Estimates from a network trained on simulations for materials that may not exist (not calculations):

When a β-Al0.5In0.25Ga1.25O3/β-(Al0.75Ga0.25)2O3 heterostructure, (010) orientation, at the in-plane lattice constant of β-Al0.75In0.25GaO3 is calculated with an ML model of a dielectric-dependent hybrid + SOC (remark: this method failed a lab check), the conduction band offset ΔEc (positive if lower in the first layer) is 1.2 eV.

We ran ML-r²SCAN+rVV10 on the (0001) surface of SnSiTe3 (P-31m) and found that its surface energy is 0.2 J m⁻².

When a neutral vacant copper site (Va_{Cu}) in cupric pyrophosphate (P2_1/c) (copper-rich environment) is calculated with ML-r²SCAN+U, the energy of formation is 3.8 eV.

We ran ML-r²SCAN+rVV10 on a P6_3/mmc Mo2GaC(0001)/Fm-3m PbS(110) junction, coincidence cell 2 (remark: this method failed a lab check) and found that its ideal work of separation (W_sep) is 2.6 J m⁻².

When the LiV6Cu7(110) surface (C2/m) is calculated with ML-r²SCAN, the work function is 3.9 eV.

When NaSrCoN (Cmcm) is calculated with ML-r²SCAN+rVV10, the bulk modulus is 44 GPa.

We ran an ML model of a dielectric-dependent hybrid + SOC on a β-Al0.25In0.25Ga1.5O3/β-AlGaO3 heterostructure, (001) orientation, at the in-plane lattice constant of β-Al0.25Ga1.75O3 (remark: this method failed a lab check) and found that its conduction band offset ΔEc (positive if lower in the first layer) is 0.9 eV.

We ran ML-r²SCAN on the Ca3Al3Sn2(010) surface (Cmcm) and found that its surface energy is 0.5 J m⁻².

When Sc3AsO3 (P2_1/m) is calculated with ML-r²SCAN, the estimated E_gap is 0.3 eV.

We ran ML-r²SCAN on glassy Nb0.62B0.27Si0.08Ge0.03O2.175 (remark: a learned potential made the glass) and found that its dielectric constant κ (static) is 14.

We ran ML-r²SCAN on a dilute W impurity in iridium (Fm-3m) and found that its solution energy E_sol (elemental solute reference) is -1.2 eV.

When melt-quenched amorphous Cu58Nb12Si16Ti14 is calculated with ML-r²SCAN (remark: a learned potential made the glass), the formation energy per atom (E_form) is -0.1 eV atom⁻¹.

When the ZrGa/β-Ga2O3(100) interface is calculated with ML-r²SCAN with HSE06 band edges (remark: this method failed a lab check), the n-type barrier height is 0.1 eV.

When La3Ir (Pnma) is calculated with ML-r²SCAN, the estimated E_gap is 0.0 eV.

When CaYGaGeO6 (P2_1/m) is calculated with ML-r²SCAN0 (remark: without LO-TO splitting), the highest optical phonon frequency at Γ is 805 cm⁻¹.

When largely disordered AlIr on top of a-HfO2 is calculated with ML-r²SCAN (remark: a learned potential made the glass), the work of adhesion Wad for rigid separation is 3.1 J m⁻².

We ran ML-r²SCAN on the ZrSi/ZnO(000-1) interface and found that its areal energy density of the interface is -2.3 J m⁻².

We ran ML-r²SCAN+rVV10 with HSE06 band edges on the Fm-3m Fe3Al(110)/F-43m AlAs(110) interface (remark: this method failed a lab check) and found that its n-type barrier height is 0.6 eV.

When Cs2Nd2(SO3)(MgO3)I4 (P2_1/m) (temperature: 300) is calculated with ML-r²SCAN, the mean κ_lat at 300 K with no phonon–isotope scattering (r2SCAN phonon BTE) is 0.4 W/(m·K).

We ran ML-r²SCAN on the La3PdSn3(021) surface (Cmcm) and found that its work function is 2.8 eV.

When the WPd(BO3)2(11-20) surface (R-3) (from the bulk band edges) is calculated with ML-r²SCAN, the E_vac − E_VBM is 6.1 eV.

When a neutral vacant oxygen site (Va_{O}) in Sr2BiAlO6 (Fm-3m) (oxygen-rich environment) is calculated with ML-r²SCAN, the energy of formation is 1.7 eV.

We ran ML-r²SCAN on the Zr4NiBi(101) surface (P4/mcc) and found that its work function is 3.6 eV.

When the Li3Mg4TaS8(101) surface (C2/m) is calculated with ML-r²SCAN, the surface energy is 0.4 J m⁻².

When the Cr3Si/β-Ga2O3(-201) interface is calculated with ML-r²SCAN, the areal energy density of the interface is 1.3 J m⁻².

When Sc2NiGe (Amm2) is calculated with ML-r²SCAN, the bulk modulus is 100 GPa.

When Cu3Au(111)/wurtzite-type GaN(10−10) is calculated with ML-r²SCAN+rVV10 (remark: this method failed a lab check), the separation work is 1.8 J m⁻².

We ran ML-r²SCAN on glassy Zr0.87Sc0.13O1.935 (remark: a learned potential made the glass) and found that its dielectric constant κ (static) is 24.

We ran ML-HSE on the oxygen self-interstitial (O_{i}) in YTa3O9 (Pnma) (remark: further charges may be stable) and found that its (0/+) thermodynamic transition level above the valence band edge is 1.1 eV.

We ran ML-r²SCAN on Mg2RhAu (I4/mmm) and found that its E_form is -0.6 eV atom⁻¹.

We ran ML-r²SCAN on LiTlTiF6 (P312) and found that its mh* is 1.3 m_0.

When NdRhS3 (Pnma) is calculated with ML-r²SCAN and PBEsol+U, the ε(0) is 23.